Properties predicted by machine learning for real and hypothetical materials

Calculations on CaCu₃Mn₂Ru₂S₁₂ (Pn-3, #201) with ML-DFT-r2SCAN yield a predicted energy gap of 0.00 eV.
Calculations on K₂NaScP₂ (Ibam, #72) with ML-r2SCAN+rVV10 yield a predicted energy gap of 1.81 eV.
Calculations on Zr₅Fe₁₁ (R-3m, #166) with ML-DFT-r2SCAN yield a predicted energy gap of 0.00 eV.
Calculations on garnet-type La₃Sc₂Ga₃O₁₂ with ML-DFT-r2SCAN yield a predicted energy gap of 4.01 eV.
Calculations on LiInSeS (P-3m1, #164) with ML-r2SCAN+rVV10 yield a predicted energy gap of 1.47 eV.
With ML-r2SCAN+rVV10, we obtain for C₁₆H₂₀CoMo₆N₆O₂₂ (P-1, #2) a predicted energy gap of 1.25 eV.
Calculations on La2PdGa3Al4 (P-4m2) with ML-DFT-r2SCAN yield a predicted energy gap of 0.00 eV.
With ML-DFT-r2SCAN, we obtain for MgSiS₂Cl₂ (R-3m, #166) a predicted energy gap of 3.59 eV.
With ML-r2SCAN+rVV10, we obtain for KGa₃Te₈I₁₂ (R32, #155) a predicted energy gap of 1.51 eV.
With ML-DFT-r2SCAN, we obtain for Rb₃Zr₂Tl₄As₃Pb₃O₁₈ (P-1, #2) a predicted energy gap of 3.39 eV.
Calculations on LaMnF₆ (Cmcm, #63) with ML-r2SCAN+U yield a predicted energy gap of 2.10 eV.
Calculations on Ba2HfNb2O6(InO3)2 (R-3) with ML-r2SCANh yield a predicted energy gap of 4.90 eV.
Calculations on NiPd₂Ag₆ (Immm, #71) with ML-DFT-r2SCAN yield a predicted energy gap of 0.00 eV.
Calculations on KInPaBr6 (P-31c) with ML-r2SCAN+rVV10 yield a predicted energy gap of 1.24 eV.
With ML-DFT-r2SCAN, we obtain for Y₃Ni₂As₃ (Cmcm, #63) a predicted energy gap of 0.00 eV.
With ML-DFT-r2SCAN, we obtain for K₄Sr₃ThMnCu₂O₁₀ (P2₁, #4) a predicted energy gap of 0.80 eV.